Surrogate-model predictions

formula	system	method	binding energy (positive if they attract) (Fermi level at mid-gap) [eV]
monoclinic HfO₂	Nᵢ–Ca_Hf pair	ML-HSE06 hybrid DFT	0.59